Wherever a method is named below, the value is a machine-learned estimate of what it would give, not a calculation or measurement. Some random noise has been added.

Applied to P at a site normally held by Ge and one Co atom in an interstitial position on neighbouring sites in Ge, ML-HSE06 gives the binding energy (drop in energy from two distant neutral defects to one neutral pair) as 1.1 eV.
Here the full dissociation energy (cost of separating the cluster into a vacancy and individual dopants, all neutral) for a vacancy with one Al and one Sb on neighbouring lattice sites in Ge (Fd-3m) is given by ML-HSE06 as 2.74 eV.
ML-HSE06 predicts the neutral-state binding energy for a single Ge vacancy and Ta on the Ge sublattice on neighbouring sites in SiGe (F-43m) to be 2.7 eV.
The ML-HSE06 functional places the binding energy (energy released when two neutral defects form a neutral pair) for a single Sn atom replacing Ge as a nearest neighbour of the Bi-on-Ge substitution in germanium at 0.5 eV.
With the ML-HSE06 functional, the pair binding energy for In substituting for Ge in the first coordination shell of Cr occupying one Si site in SiGe, ordered as zinc blende (the real alloy is random) (remark: all defects neutral) works out to 0.57 eV.
Note that the ML-HSE06 attachment energy (one extra neutral interstitial joining a neutral cluster, positive if bound) for the complex formed when the Al interstitial joins the In3V cluster in silicon is 2.07 eV.
Property: stepwise interstitial binding energy; system: the Li interstitial held at a vacancy whose nearest neighbours include two Ga in Ge (remark: all defects neutral); ML-HSE06 value: 1.6 eV.
The ML-HSE06 value of the total vacancy-dopant binding energy for a vacant site bordered by three C and one Mg in substitutional positions in silicon (remark: all defects neutral) is 4.2 eV.
For the pair stabilization energy (energy saved by combining two neutral defects into a neutral complex) of one vanadium atom in place of a host Ge atom as a nearest neighbour of As on the Si sublattice in SiGe, ordered as zinc blende (the real alloy is random), ML-HSE06 yields 1.0 eV.
